Properties predicted by machine learning for materials that may not exist.

| Compound | Symmetry | Theory | Luminous transmittance of a 10 nm thick film [%] |
|---|---|---|---|
| Al5La6 | Ibam | ML-r²SCAN | 19.7 |
| Cu8Al4Mg3Ca3Sb4 | P31m | ML-r²SCAN | 23.7 |
| Co3CrW2 | R-3m | ML-r²SCAN | 13.0 |
| Mg4TiZn5 | P4/mmm | ML-r²SCAN | 17.2 |
| CaAu8Sb3 | R3m | ML-r²SCAN | 16.7 |
| CaGeRu | P4/nmm | ML-r²SCAN | 31.5 |
| FeRh2V2 | C2/m | ML-r²SCAN | 11.6 |
| Au2MgSrGe2 | P-3m1 | ML-r²SCAN | 35.3 |